Machine-learning estimates, not calculations

crystal  space group  case  functional  binding energy (positive if they attract) (As_O(+3) + O_i(0) → As_O–O_i(+3)) [eV]
hexagonal lanthana  P-3m1  substitutional As on the O site adjacent to the O self-interstitial  estimated DFT-HSE06  3.17